Surrogate-model predictions

{"compound": "zinc-blende gallium arsenide", "system": "interstitial Sn diffusion, 1+ charge state", "method": "ML-estimated DFT-r2SCAN", "migration barrier [eV]": 1.07}